Values estimated by a neural network for real and hypothetical materials

crystal; space group; case; functional; ionisation energy [eV]
CuGaTeS; Cc, no. 9; (010) surface; ML-r²SCAN; 5.18